Estimates, from a fitted model

Columns: ML-estimated Poisson's ratio; ML-estimated thermal conductivity k [W/(m K)]
Zr2Si3, 0.21 24
CaLi4SeO6, 0.25 2.2